Surrogate-model predictions

Compound	Theory	Remark	Result
bcc Ta(111)/cubic Na$_{2}$S(111) junction	ML-predicted r²SCAN+rVV10	this method failed a lab check: work of separation	work of interfacial separation 1.7 J m-2
tetragonal Ta$_{2}$Si(112)/rhombohedral Fe$_{2}$O$_{3}$(0001) junction	ML-predicted r²SCAN+rVV10	this method failed a lab check: work of separation	work of interfacial separation 3.5 J m-2
bcc Ta(110)/trigonal SrMg$_{2}$Sb$_{2}$(10-11) junction	ML-predicted r²SCAN+rVV10	this method failed a lab check: work of separation	work of interfacial separation 1.6 J m-2
Fd-3m YRh2(100) on P4/nmm LaOCl(001)	ML-predicted r²SCAN+rVV10	this method failed a lab check: work of separation	work of interfacial separation 0.7 J m-2
tetragonal CdSnP$_{2}$(101)/tetragonal AlInAs$_{2}$(100) [zincblende (110)] junction	ML-predicted r²SCAN+rVV10	-	work of interfacial separation 1 J m-2
TaN(10-10) (P-62m)/orthorhombic BiTi$_{8}$O$_{7}$(010) junction	ML-predicted r²SCAN+rVV10	-	work of interfacial separation 3.2 J m-2
F-43m CdSe(110) on F-43m BN(110)	ML-predicted r²SCAN+rVV10	-	work of interfacial separation 0.4 J m-2
α-Ti$_{3}$SiC$_{2}$(0001)/γ′-Cu$_{3}$Al(100) junction	ML-predicted r²SCAN+rVV10	-	work of interfacial separation 4.1 J m-2
K(110)/C54-structured TiSi$_{2}$(001)	ML-predicted r²SCAN+rVV10	this method has passed no lab check, and failed one on pairs that react	work of separation (WoS) 0.8 J m-2
rhombohedral NaRhO$_{2}$(0001)/trigonal HfS$_{2}$(0001) junction	ML-predicted r²SCAN+rVV10	-	work of interfacial separation 0.8 J m-2
orthorhombic Nb$_{3}$B$_{4}$(001)/hexagonal NbSi$_{2}$(10-10) junction	ML-predicted r²SCAN+rVV10	-	work of interfacial separation 4.1 J m-2
hexagonal AlB$_{2}$(10-12)/cubic BaZrO$_{3}$(110) junction	ML-predicted r²SCAN+rVV10	this method failed a lab check: work of separation	work of interfacial separation 1.5 J m-2
P4/mmm TaRu(110) on P-3m1 Sc2C(0001)	ML-predicted r²SCAN+rVV10	-	work of interfacial separation 3.5 J m-2
cubic CoGa(111)/rhombohedral NaInSe$_{2}$(10-11) junction	ML-predicted r²SCAN+rVV10	this method failed a lab check: work of separation	work of interfacial separation 1.4 J m-2
P-3m1 CaI2(0001) on P4/nmm NdSF(001)	ML-predicted r²SCAN+rVV10	-	work of interfacial separation 0.2 J m-2
P63/mmc Ti2InN(0001) on Fdd2 Sr3As4(010)	ML-predicted r²SCAN+rVV10	this method failed a lab check: work of separation	work of interfacial separation 3 J m-2
P63/mmc Tc(10-11) on R-3c Ni3C(01-12)	ML-predicted r²SCAN+rVV10	-	work of interfacial separation 4.7 J m-2
hexagonal Re(10-10)/rhombohedral KNdTe$_{2}$(10-11) junction	ML-predicted r²SCAN+rVV10	this method failed a lab check: work of separation	work of interfacial separation 1.4 J m-2
tetragonal Ca$_{4}$Sb$_{2}$O(001)/rhombohedral GaF$_{3}$(10-14) junction	ML-predicted r²SCAN+rVV10	-	work of interfacial separation 1.1 J m-2
cubic TmAu(110)/rhombohedral Zr$_{3}$O(10-11) junction	ML-predicted r²SCAN+rVV10	-	work of interfacial separation 2.7 J m-2
orthorhombic NiSi(111)/monoclinic TiO(20-1) junction	ML-predicted r²SCAN+rVV10	-	work of interfacial separation 2.8 J m-2
Au(001)/CaWO$_{4}$(112)	ML-predicted r²SCAN+rVV10	this method failed a lab check: a work of adhesion's change between two substrates	work of separation (WoS) 0.6 J m-2
pyrochlore Bi$_{2}$Ir$_{2}$O$_{7}$(100)/cubic AuZn(100) junction	ML-predicted r²SCAN+rVV10	-	work of interfacial separation 2.7 J m-2
orthorhombic V$_{3}$B$_{4}$(112)/bcc W(110) junction	ML-predicted r²SCAN+rVV10	-	work of interfacial separation 5.8 J m-2
hexagonal ScTe(10-11)/fcc Pt(111) junction	ML-predicted r²SCAN+rVV10	-	work of interfacial separation 4 J m-2
hexagonal TiB$_{2}$(0001)/6H SiC(0001)A junction	ML-predicted r²SCAN+rVV10	this method failed a lab check: work of separation	work of interfacial separation 5.4 J m-2
F-43m BeS(110) on I4/mmm CaO2(001)	ML-predicted r²SCAN+rVV10	-	work of interfacial separation 0.8 J m-2
In(101) on Sr-ended SrHfO3(101) (orthorhombic perovskite structure)	ML-predicted r²SCAN+rVV10	this method failed a lab check: a work of adhesion's change between two substrates	work of separation (WoS) 0.7 J m-2
hexagonal Ru(0001)/chalcopyrite MgGeP$_{2}$(100) junction	ML-predicted r²SCAN+rVV10	this method failed a lab check: work of separation	work of interfacial separation 3 J m-2
tetragonal BaTiO$_{3}$(100)/orthorhombic Sb$_{2}$Se$_{3}$(101) junction	ML-predicted r²SCAN+rVV10	-	work of interfacial separation 0.5 J m-2
orthorhombic PtSi(011)/tetragonal HfH$_{2}$(101) junction	ML-predicted r²SCAN+rVV10	-	work of interfacial separation 2.5 J m-2
Al(001)/corundum-structured Al$_{2}$O$_{3}$(01−12)	ML-predicted r²SCAN+rVV10	this method failed a lab check: a work of adhesion's change between two substrates	work of separation (WoS) 1.1 J m-2